{"compound": "Nb15Al3NiSn2Pd3", "space_group": "No. 166", "method": "ML-DFT (r2SCAN)", "estimated band gap with spin-orbit coupling [eV]": 0.00}